compound	space group	method	remark	dE_g/dP [meV/GPa]
Gd₃O₃Te	#148	ML-r²SCAN	-	23
yttrium tantalum oxide (YTa₃O₆)	#193	ML-r²SCAN	-	9
Ba4In2SeS3I5	Pmna	ML-r2SCAN+rVV10	-	-39
magnesium iron cobalt oxide (Mg₂Fe₄CoO₁₀)	#6	ML-r2SCAN+U	-	-8
radium calcium scandium fluoride (RaCaSc₂F₁₀)	#139	ML-r²SCAN	-	37
VTe₃As₆O₂₄	#1	ML-r2SCAN+U	-	4
Zn₂Rb₂Si₈O₁₉	#11	ML-r²SCAN	-	51
copper magnesium aluminum oxide (CuMg₁₄AlO₁₆)	#123	ML-r²SCAN	-	29
Mg₂SeS	#59	ML-r2SCAN+rVV10	-	-2
C₁₄H₉BrN₂O₂	#4	ML-r2SCAN+rVV10	-	-100
Mn₂GeTeO₆	#163	ML-r²SCAN	-	6
C₅H₈N₁₀	#4	ML-r2SCAN+rVV10	-	-112
NbRbOBr₄	#5	ML-r2SCAN+rVV10	-	-58
calcium manganese oxide (Ca₄MnO₅)	#30	ML-r2SCAN+U	-	-23
manganese bismuth fluoride (MnBiF₄)	#18	ML-r2SCAN+U	-	-13
calcium aluminum thorium oxide (CaAl₂ThO₆)	#155	ML-r²SCAN	-	2
Mo₃WSe₄S₄	#187	ML-r2SCAN+rVV10	-	-5
cobalt silicofluoride	#148	ML-r2SCAN+U	-	1
In2GaV3O12	P63/m	ML-r²SCAN	-	23
La(SH3ON)2(HSO2)3	C2	ML-r²SCAN	-	38
barium silver lutetium telluride (Ba₃Ag₃LuTe₆)	#36	ML-r2SCAN+rVV10	-	-67
Nd2MgSnO6	P21/c	ML-r²SCAN	4f levels left out	55
CoCSbO₄	#76	ML-r2SCAN+U	-	-47